Estimated by a model fitted to DFT

| Formula | Symmetry | System | Method | Binding energy (positive if they attract) (Al_Zr(-1) + Ca_Hf(-2) → Al_Zr–Ca_Hf(-3)) [eV] |
|---|---|---|---|---|
| ordered Hf0.5Zr0.5O2 | Pc, no. 7 | pair made of a substitutional calcium impurity at the hafnium site and a substitutional aluminum impurity at the zirconium site, alloy with ordered site occupancy | ML-hybrid DFT (HSE06) | -0.08 |